## Al2MoF9 (space group P-3m1)
ML-r2SCAN+U results
hole mass: 10.3 m_e

## SrMg2Al2InSb5 (space group No. 115)
ML-r2SCAN+rVV10 results
hole mass: 0.43 m_e